Machine-learning estimates for real and hypothetical materials

With ML-HSE, we obtain for orthorhombic O5 Sn1 Zn4 (space group Pca2$_1$) a clamped-ion polarisability of 17.0 Å³ per formula unit.